# Neural-network predictions for real and hypothetical materials (not first-principles results)

We ran ML-r2SCAN meta-GGA on Zn2Co3O8 (space group P4332) and found that its hole mass is 7.4 m_e.